Estimated by a model fitted to DFT

{"compound": "Bi2O2Se(112) [I4/mmm]/BaMoO4(101) [I41/a] interface", "method": "ML-predicted r²SCAN+rVV10", "W_sep [J m-2]": 0.6}
{"compound": "HfN(100) [Fm-3m]/Ti5Si4(100) [P41212] interface", "method": "ML-predicted r²SCAN+rVV10", "W_sep [J m-2]": 2.7}